Neural-network predictions for possibly hypothetical materials

orthorhombic Sr<sub>2</sub>CeNbN<sub>4</sub> (Pmn2<sub>1</sub>); ML-r²SCAN; electron density of states mass: 1.92 m_e